Values estimated by a neural network.

Within ML-HSE06 with spin–orbit coupling, Al0.625Ga0.375Sb/GaAs0.5Sb0.5 on In0.375Al0.625As(001) (remark: this method failed a lab check) is found to have a CBO (GaAs<sub>0.5</sub>Sb<sub>0.5</sub> relative to Al<sub>0.625</sub>Ga<sub>0.375</sub>Sb) of -0.25 eV. Al0.6875Ga0.3125P0.625Sb0.375/Al0.75Ga0.25As0.5625Sb0.4375 on GaAs(001) was studied in ML-HSE06 with spin–orbit coupling (remark: this method failed a lab check), where its CBO (Al<sub>0.75</sub>Ga<sub>0.25</sub>As<sub>0.5625</sub>Sb<sub>0.4375</sub> relative to Al<sub>0.6875</sub>Ga<sub>0.3125</sub>P<sub>0.625</sub>Sb<sub>0.375</sub>) equals 0.07 eV. In<sub>0.5625</sub>Al<sub>0.4375</sub>As<sub>0.0625</sub>P<sub>0.9375</sub>/Al<sub>0.125</sub>Ga<sub>0.875</sub>As, strained to GaAs (110) was studied in ML-HSE06 with spin–orbit coupling (remark: this method failed a lab check), where its CBO (Al<sub>0.125</sub>Ga<sub>0.875</sub>As relative to In<sub>0.5625</sub>Al<sub>0.4375</sub>As<sub>0.0625</sub>P<sub>0.9375</sub>) equals -0.06 eV. Within ML-HSE06 with spin–orbit coupling, CdSe/Al<sub>0.875</sub>Ga<sub>0.125</sub>As<sub>0.1875</sub>Sb<sub>0.8125</sub>, strained to GaSb (001) (remark: this method failed a lab check) is found to have a CBO (Al<sub>0.875</sub>Ga<sub>0.125</sub>As<sub>0.1875</sub>Sb<sub>0.8125</sub> relative to CdSe) of 1.17 eV. InAs<sub>0.25</sub>P<sub>0.75</sub>/In<sub>0.6875</sub>Al<sub>0.3125</sub>As<sub>0.6875</sub>P<sub>0.3125</sub>, strained to InP (001) was studied in ML-HSE06 with spin–orbit coupling (remark: this method failed a lab check), where its CBO (In<sub>0.6875</sub>Al<sub>0.3125</sub>As<sub>0.6875</sub>P<sub>0.3125</sub> relative to InAs<sub>0.25</sub>P<sub>0.75</sub>) equals 0.22 eV. Cd0.0625Mg0.9375Se0.5Te0.5/GaAs0.1875Sb0.8125 on GaSb(110) was studied in ML-HSE06 with spin–orbit coupling (remark: this method failed a lab check), where its CBO (GaAs<sub>0.1875</sub>Sb<sub>0.8125</sub> relative to Cd<sub>0.0625</sub>Mg<sub>0.9375</sub>Se<sub>0.5</sub>Te<sub>0.5</sub>) equals -0.74 eV. GaAs<sub>0.25</sub>Sb<sub>0.75</sub>/GaAs<sub>0.0625</sub>P<sub>0.9375</sub>, strained to InAs<sub>0.25</sub>P<sub>0.75</sub> (001) was studied in ML-HSE06 with spin–orbit coupling (remark: this method failed a lab check), where its CBO (GaAs<sub>0.0625</sub>P<sub>0.9375</sub> relative to GaAs<sub>0.25</sub>Sb<sub>0.75</sub>) equals -0.30 eV. Within ML-HSE06 with spin–orbit coupling, AlAs<sub>0.5625</sub>Sb<sub>0.4375</sub>/In<sub>0.5</sub>Ga<sub>0.5</sub>As<sub>0.5625</sub>P<sub>0.4375</sub>, strained to GaAs (001) (remark: this method failed a lab check) is found to have a CBO (In<sub>0.5</sub>Ga<sub>0.5</sub>As<sub>0.5625</sub>P<sub>0.4375</sub> relative to AlAs<sub>0.5625</sub>Sb<sub>0.4375</sub>) of -0.18 eV. In<sub>0.5</sub>Ga<sub>0.5</sub>Sb/In<sub>0.875</sub>Ga<sub>0.125</sub>As<sub>0.875</sub>Sb<sub>0.125</sub>, strained to GaSb (001) was studied in ML-HSE06 with spin–orbit coupling (remark: this method failed a lab check), where its CBO (In<sub>0.875</sub>Ga<sub>0.125</sub>As<sub>0.875</sub>Sb<sub>0.125</sub> relative to In<sub>0.5</sub>Ga<sub>0.5</sub>Sb) equals -0.77 eV. Ge0.875Sn0.125/Al0.875Ga0.125As0.625Sb0.375 on Si(110) was studied in ML-HSE06 with spin–orbit coupling (remark: this method failed a lab check), where its CBO (Al<sub>0.875</sub>Ga<sub>0.125</sub>As<sub>0.625</sub>Sb<sub>0.375</sub> relative to Ge<sub>0.875</sub>Sn<sub>0.125</sub>) equals -0.01 eV. AlAs<sub>0.25</sub>Sb<sub>0.75</sub>/Zn<sub>0.5</sub>Cd<sub>0.5</sub>S<sub>0.1875</sub>Se<sub>0.375</sub>Te<sub>0.4375</sub>, strained to InAs (001) was studied in ML-HSE06 with spin–orbit coupling (remark: this method failed a lab check), where its CBO (Zn<sub>0.5</sub>Cd<sub>0.5</sub>S<sub>0.1875</sub>Se<sub>0.375</sub>Te<sub>0.4375</sub> relative to AlAs<sub>0.25</sub>Sb<sub>0.75</sub>) equals -0.66 eV. Within ML-HSE06 with spin–orbit coupling, In<sub>0.1875</sub>Al<sub>0.6875</sub>Ga<sub>0.125</sub>N/Al<sub>0.5625</sub>Ga<sub>0.4375</sub>N, strained to ZnO (10−10) (remark: this method failed a lab check) is found to have a CBO (Al<sub>0.5625</sub>Ga<sub>0.4375</sub>N relative to In<sub>0.1875</sub>Al<sub>0.6875</sub>Ga<sub>0.125</sub>N) of 0.34 eV. Within ML-HSE06 with spin–orbit coupling, In<sub>0.25</sub>Ga<sub>0.75</sub>N/In<sub>0.8125</sub>Ga<sub>0.1875</sub>As<sub>0.4375</sub>Sb<sub>0.5625</sub>, strained to GaSb (110) (remark: this method failed a lab check) is found to have a CBO (In<sub>0.8125</sub>Ga<sub>0.1875</sub>As<sub>0.4375</sub>Sb<sub>0.5625</sub> relative to In<sub>0.25</sub>Ga<sub>0.75</sub>N) of 0.35 eV. Within ML-HSE06 with spin–orbit coupling, Si<sub>0.8125</sub>Ge<sub>0.1875</sub>/Si<sub>0.34375</sub>Ge<sub>0.65625</sub>, strained to Si<sub>0.25</sub>Ge<sub>0.75</sub> (001) (remark: this method failed a lab check) is found to have a CBO (Si<sub>0.34375</sub>Ge<sub>0.65625</sub> relative to Si<sub>0.8125</sub>Ge<sub>0.1875</sub>) of 0.46 eV. In<sub>0.125</sub>Ga<sub>0.875</sub>As/In<sub>0.875</sub>Al<sub>0.125</sub>P, strained to GaAs<sub>0.5</sub>Sb<sub>0.5</sub> (001) was studied in ML-HSE06 with spin–orbit coupling (remark: this method failed a lab check), where its CBO (In<sub>0.875</sub>Al<sub>0.125</sub>P relative to In<sub>0.125</sub>Ga<sub>0.875</sub>As) equals 0.36 eV. ZnS<sub>0.0625</sub>Te<sub>0.9375</sub>/GaSb, strained to GaSb (001) was studied in ML-HSE06 with spin–orbit coupling (remark: this method failed a lab check), where its CBO (GaSb relative to ZnS<sub>0.0625</sub>Te<sub>0.9375</sub>) equals -0.51 eV. Within ML-HSE06 with spin–orbit coupling, InP/In<sub>0.5</sub>Ga<sub>0.5</sub>P, strained to AlP<sub>0.75</sub>Sb<sub>0.25</sub> (001) (remark: this method failed a lab check) is found to have a CBO (In<sub>0.5</sub>Ga<sub>0.5</sub>P relative to InP) of 0.33 eV. GaAs/Al<sub>0.875</sub>Ga<sub>0.125</sub>P, strained to GaP (001) was studied in ML-HSE06 with spin–orbit coupling (remark: this method failed a lab check), where its CBO (Al<sub>0.875</sub>Ga<sub>0.125</sub>P relative to GaAs) equals -0.47 eV. GaAs/In<sub>0.3125</sub>Al<sub>0.6875</sub>As<sub>0.6875</sub>Sb<sub>0.3125</sub>, strained to GaSb (001) was studied in ML-HSE06 with spin–orbit coupling (remark: this method failed a lab check), where its CBO (In<sub>0.3125</sub>Al<sub>0.6875</sub>As<sub>0.6875</sub>Sb<sub>0.3125</sub> relative to GaAs) equals 0.76 eV. In<sub>0.125</sub>Ga<sub>0.875</sub>Sb/GaSb, strained to AlSb (110) was studied in ML-HSE06 with spin–orbit coupling (remark: this method failed a lab check), where its CBO (GaSb relative to In<sub>0.125</sub>Ga<sub>0.875</sub>Sb) equals 0.05 eV. Within ML-HSE06 with spin–orbit coupling, Si<sub>0.09375</sub>Ge<sub>0.90625</sub>/Si<sub>0.59375</sub>Ge<sub>0.40625</sub>, strained to Si<sub>0.25</sub>Ge<sub>0.75</sub> (001) (remark: this method failed a lab check) is found to have a CBO (Si<sub>0.59375</sub>Ge<sub>0.40625</sub> relative to Si<sub>0.09375</sub>Ge<sub>0.90625</sub>) of -0.41 eV. Within ML-HSE06 with spin–orbit coupling, In<sub>0.75</sub>Ga<sub>0.25</sub>As/GaAs, strained to InP (001) (remark: this method failed a lab check) is found to have a CBO (GaAs relative to In<sub>0.75</sub>Ga<sub>0.25</sub>As) of 0.34 eV. Within ML-HSE06 with spin–orbit coupling, In<sub>0.5</sub>Ga<sub>0.5</sub>As<sub>0.0625</sub>Sb<sub>0.9375</sub>/In<sub>0.125</sub>Al<sub>0.875</sub>As<sub>0.1875</sub>Sb<sub>0.8125</sub>, strained to GaAs (001) (remark: this method failed a lab check) is found to have a CBO (In<sub>0.125</sub>Al<sub>0.875</sub>As<sub>0.1875</sub>Sb<sub>0.8125</sub> relative to In<sub>0.5</sub>Ga<sub>0.5</sub>As<sub>0.0625</sub>Sb<sub>0.9375</sub>) of 0.12 eV. Zn<sub>0.375</sub>Cd<sub>0.625</sub>S<sub>0.4375</sub>Te<sub>0.5625</sub>/ZnTe, strained to GaSb (001) was studied in ML-HSE06 with spin–orbit coupling (remark: this method failed a lab check), where its CBO (ZnTe relative to Zn<sub>0.375</sub>Cd<sub>0.625</sub>S<sub>0.4375</sub>Te<sub>0.5625</sub>) equals 0.88 eV.